Estimates, from a fitted model

Columns: ML-estimated E_g [electronvolts]; ML-estimated energy of formation [eV/atom]; ML-estimated static relative permittivity; ML-estimated heat conductivity [W/(m K)]; ML-estimated melting point [K]
Hf3Cu4C14 | 1.63 0.12 11.3 14.4 1600
Pr0.85Sc0.15Al3V4O12 (R32) | 1.44 -3.05 15.1 4.85 2000
NbGaCo2N4 | 1.28 -0.47 18.0 15.1 1700
Zn2CdS3 | 3.08 -0.94 8.6 5.1 1600
Zn0.6Ga0.4O | 3.33 -1.92 8.6 16.2 1900
Ni0.8Zn0.2C2N2 (Pn-3m) | 3.94 0.23 4.27 4.71 860
Cs2AgBi0.2Sb0.8Br6 | 2.14 -1.23 13.4 0.358 800
LiV4LaO12 (C2/c) | 2.75 -2.64 11.3 2.26 1200
Li1.9Tl0.1CdSiS4 | 3.47 -1.12 8.2 2.08 1200
BeAg2GeS4 | 2.89 -0.53 8.6 0.83 1200
NdInS3 | 1.64 -1.55 21.0 1.14 1400
LiP4 | 1.44 -0.30 10.8 5.5 900
Rb4NiSe3 | 1.54 -1.07 7.2 0.92 1000
BaNaGa0.85In0.15Se3 | 2.65 -1.47 10.8 0.81 1200
Ba0.23Sr1.77ZnWS6 (I4/m) | 1.95 -1.40 14.5 0.89 1400
Tb1.9Y0.1Se3 | 1.70 -2.11 19.9 1.09 1900
BiOBr0.73I0.27 | 2.00 -1.14 40.5 0.87 910
P5IO7 (P21/c) | 4.21 -1.52 5.9 2.37 560
TiTe4AgZn3 | 1.13 -0.52 13.2 0.95 1100
Al0.2Cd0.55Sb0.45Te0.8 | 0.99 -0.36 18.8 0.78 960
K1.96Rb0.04CdSe2O6 | 4.80 -1.48 8.4 1.30 1000
chalcopyrite BeGeP2 | 1.84 -0.36 10.7 53 1600
Cr0.04Ga0.96Se | 1.95 -0.84 10.1 9.4 1200
Lu0.99Ce0.01PO4 (I41/amd) | 8.74 -3.40 8.1 9.2 2000
Eu2Se5O18 | 3.29 -1.36 7.7 2.43 850
Hg3Bi2Se1.5Te0.5Br8 | 2.42 -0.61 21.9 0.309 650
Rb0.6Li0.4TaO3 (R3c) | 4.09 -2.90 114 3.06 1800
Sr2CeTa2N6 | 1.89 -1.47 44.4 2.89 2000
Li1.8Na0.2SnTeO6 | 4.03 -1.81 14.5 3.75 1500
magnesium germanium arsenide | 1.49 -0.34 12.2 8.4 1100
thallium triiodide | 1.46 -0.34 11.8 0.444 490
K2ZnGeTe4 (I-4) | 1.19 -0.69 10.8 0.83 970